Predictions of a model fitted to DFT (not calculations)

monoclinic MnSe2O6 (space group No. 12), at 300 K by ML-r2SCAN+rVV10 -> lattice contribution to thermal conductivity in the isotopically pure limit 6.1 W/(m K)
tetragonal CuLiO (space group No. 139), H_i by ML-HSE06 hybrid DFT (remark: further charges may be stable) -> (0/−) thermodynamic transition level above the valence band edge 1.50 eV
TiAl(101)–zircon-type YVO4(110) interface by ML-r2SCAN+rVV10 with HSE06 band edges -> n-SBH 0.30 eV
monoclinic Cs4SiS4 (space group No. 9) by ML-HSE06 hybrid DFT -> formation energy per atom -1.27 eV atom⁻¹